Surrogate-model predictions

crystal  theory  remark  work of separation [J/m²]
MgS(100) deposited on Tm2O2S(01-11)  surrogate r2SCAN+rVV10  -  1
Ga(010) on MgGa2O4(001) (spinel structure)  surrogate r2SCAN+rVV10  this method failed a lab check: a work of adhesion's change between two substrates  0.44
YbHg(110) deposited on LaZn5(11-21)  surrogate r2SCAN+rVV10  -  2.09
P63/mmc Cd(0001) on Fm-3m PrN(100)  surrogate r2SCAN+rVV10  this method failed a lab check: work of separation  0.87
Fm-3m ScSb(100) on P4/nmm BiOF(001)  surrogate r2SCAN+rVV10  this method failed a lab check: work of separation  0.71
MgGeN2(100) deposited on MgCN2(01-12)  surrogate r2SCAN+rVV10  -  1.69
hexagonal ZnS(0001)A [4H polytype] deposited on CdCl2(0001)  surrogate r2SCAN+rVV10  -  0.21
interface between Zn(0001) and CdF2(111)  surrogate r2SCAN+rVV10  this method failed a lab check: a work of adhesion's change between two substrates  0.65
RuB2(100) deposited on Rb2S(111)  surrogate r2SCAN+rVV10  this method failed a lab check: work of separation  0.68
monoclinic HfO2(10-1) deposited on TmOI(001)  surrogate r2SCAN+rVV10  -  0.27
HoTl(100) deposited on LuS(100)  surrogate r2SCAN+rVV10  -  2.04
P63/mmc Mo2GaC(10-12) on P21/m MoTe2(001)  surrogate r2SCAN+rVV10  -  1.2
HfN(100) deposited on TaMoN(001)  surrogate r2SCAN+rVV10  -  3.37
Ca(111) on Al-ended AlB2(0001) (aluminium diboride structure)  surrogate r2SCAN+rVV10  this method has passed no lab check, and failed one on pairs that react  1.53
WSe2(0001) deposited on AgScO2(0001)  surrogate r2SCAN+rVV10  -  0.9
PtSi(101) deposited on Bi4Se3(0001)  surrogate r2SCAN+rVV10  -  1.06
LuIr2(110) deposited on TlAlF4(001)  surrogate r2SCAN+rVV10  this method failed a lab check: work of separation  0.78
Fm-3m KI(100) on I-42m NiSi3P4(100)  surrogate r2SCAN+rVV10  -  0.27
Mo2GaC(0001) deposited on Rh2P(100)  surrogate r2SCAN+rVV10  -  5.51
Al(111) deposited on hexagonal La(0001)  surrogate r2SCAN+rVV10  -  2.19
Ta2GaC(0001) deposited on Er(0001)  surrogate r2SCAN+rVV10  -  3.76
Pt6Si5(001) deposited on CsF(110)  surrogate r2SCAN+rVV10  this method failed a lab check: work of separation  0.73
Pd5B2(100) deposited on trigonal SiO2(10-10)  surrogate r2SCAN+rVV10  this method failed a lab check: work of separation  2.75
Pt2Ge(10-10) deposited on YSb(100)  surrogate r2SCAN+rVV10  -  2
ZrGeO4(112) deposited on Li2Te(110)  surrogate r2SCAN+rVV10  -  0.97
NbGe2(10-10) deposited on RbBr(110)  surrogate r2SCAN+rVV10  this method failed a lab check: work of separation  0.8
Zr5Te6(10-11) deposited on K2UO4(001)  surrogate r2SCAN+rVV10  this method failed a lab check: work of separation  0.43
InTe(100) deposited on ZrB2(10-11)  surrogate r2SCAN+rVV10  -  1.46
R-3m LiPb(11-20) on I41/amd MoB(001)  surrogate r2SCAN+rVV10  -  1.88
Pt3Si(11-1) deposited on MgAu(110)  surrogate r2SCAN+rVV10  -  2.72
Cmcm YSi(111) on Pnma SrHfO3(001)  surrogate r2SCAN+rVV10  this method failed a lab check: work of separation  1.71
bcc W(100) deposited on Ti5Si4(001)  surrogate r2SCAN+rVV10  -  4.84